Surrogate-model predictions

At the surrogate r2SCAN+rVV10 level, rhombohedral RbDyO2(10-14) on a cubic Cs2PbCl6(110) substrate shows a work of separation of 0.65 J/m².

At the surrogate r2SCAN+rVV10 level, orthorhombic Si2N2O(110) on an orthorhombic FeP2(010) substrate shows a work of separation of 2.16 J/m².

At the surrogate r2SCAN+rVV10 level, tetragonal TaAs(001) on a C15 YNi2(110) substrate shows a work of separation of 4.6 J/m².

At the surrogate r2SCAN+rVV10 level, bcc Cr(100) on a tetragonal K2HgO2(001) substrate (remark: this method failed a lab check: work of separation) shows a work of separation of 0.28 J/m².

According to surrogate r2SCAN+rVV10, NaTl-type LiGa(110) on a monoclinic Ta2Se3(10-1) substrate has a work of separation of 0.63 J/m².

According to surrogate r2SCAN+rVV10, rock-salt ThSe(100) on a monoclinic Ga2O3(100) substrate (remark: this method failed a lab check: work of separation) has a work of separation of 0.93 J/m².

At the surrogate r2SCAN+rVV10 level, trigonal HfTe2(0001) on a hexagonal Re(0001) substrate shows a work of separation of 1.25 J/m².

At the surrogate r2SCAN+rVV10 level, Fm-3m Cu(100) on I4/mcm Nb5Ge3(211) shows a work of separation of 3.27 J/m².

According to surrogate r2SCAN+rVV10, P42/mnm TaO2(110) on Fm-3m Pd(100) has a work of separation of 2.09 J/m².

According to surrogate r2SCAN+rVV10, Pm-3m TlCl(110) on R-3m Bi2Te2S(0001) has a work of separation of 0.3 J/m².

At the surrogate r2SCAN+rVV10 level, tetragonal Hf3Si2(100) on a cubic Ge(111) substrate (remark: this method failed a lab check: work of separation) shows a work of separation of 2.76 J/m².

According to surrogate r2SCAN+rVV10, cubic SrS(100) on a rhombohedral RbIO3(11-20) substrate has a work of separation of 0.51 J/m².